The ML-estimated static relative permittivity of HfLi2SrF8 is 9.0.
The ML-estimated static relative permittivity of MgY2MnO6 is 17.9.
The ML-estimated static relative permittivity of KTa0.8Nb0.2O3 is 264.
The ML-estimated static relative permittivity of AlV3Se7 is 15.2.
The ML-estimated static relative permittivity of ZnCa3O4 is 13.7.